These calculated values have been blurred a little, so none is exact

When Se replacing a S atom next to a vacant Mo site in bulk 2H-MoS2 is calculated with approximate HSE06, the transition level above valence band (0/-1) is -0.04 eV.

We ran approximate HSE06 on a N interstitial beside a H atom at an interstitial site in 2H-AlN and found that its transition level above valence band (+1/0) is 2.05 eV.

We ran approximate r2SCAN on interstitial Mn diffusion in InGaZnO4 (space group P2/m) (ordered crystalline, charge +3, unpaired electrons: 4) (remark: In r2SCAN a form with the displaced host atom further from the guest, or the host further rearranged, lies up to 0.1 eV below the lowest compact form) and found that its activation energy for migration (along [0 1 0]) is 1.06 eV.

When a nearest-neighbor pair of the Ga vacancy and a Fe atom occupying a Ga site in wurtzite GaN (space group P63mc) is calculated with approximate HSE06, the thermodynamic charge transition level (+1/0) from the valence band is 0.24 eV.

We ran approximate HSE06 on Ga in place of one Si atom paired with a Cu atom at an interstitial site in alpha-quartz SiO2 (space group P3221) (remark: the host may rearrange around Ga_Si–Cu_i(-2)) and found that its 0/-2 level, VBM-referenced is 6.47 eV.

We ran approximate HSE06 on the first-neighbour pair formed by one C atom in place of a host P atom and a single C atom replacing P in ZB InP and found that its binding energy (positive if they attract) (C_P(-1) + C_P(-1) + 4 h⁺ → C_P–C_P(+2)) is 2.95 eV.

We ran approximate HSE06 on N at a site normally held by O paired with a single O vacancy at nearest-neighbour distance in o-HfO2 (space group Pca21) (remark: a level of N_O–v_O may be missing) and found that its binding energy (positive if they attract) (N_O(-1) + v_O(0) → N_O–v_O(-1)) is 0.5 eV.

We ran approximate HSE06 on migration of interstitial W in HfZrO4 (space group Pc) (ordered ferroelectric, charge +2) and found that its migration barrier (along [0 0 1]) is 3.1 eV.

We ran approximate HSE06 on the nearest-neighbour configuration of Ga at a site normally held by Si and substitutional Ga on the Si site in 4H-SiC and found that its energy of the -1/-2 transition above the valence band top is 0.49 eV.

When an aluminum vacancy in α-Al2O3 is calculated with approximate HSE06 (remark: v_Al(+2) can rearrange into a lower defect; the host may rearrange around v_Al(+2); the host may rearrange around v_Al(+1); v_Al can rearrange into a lower defect), the transition level above valence band (+2/+1) is 0.8 eV.

When the Ge_Ga-S_O complex in β-Ga2O3 is calculated with approximate HSE06 (remark: Ge_Ga–S_O(+5) may not be converged; the host may rearrange around Ge_Ga–S_O(+5); S_O(+4) may not be converged; the host may rearrange around S_O(+4)), the binding energy evaluated at the host's own trapped hole's level is -1.44 eV.

When the nearest-neighbour configuration of the F_O substitutional defect and a single Ti atom replacing Hf in hafnon, HfSiO4 is calculated with approximate HSE06, the binding energy (positive if they attract) (Fermi level at mid-gap) is 0.89 eV.